{"compound": "Li2Mg(CO3)2", "space_group": "R-3m", "method": "ML-HSE06 hybrid DFT", "electronic permittivity": 2.5}
{"compound": "K4BaBr6", "space_group": "Cmcm", "method": "ML-r2SCAN meta-GGA", "electronic permittivity by r2SCAN": 2.7}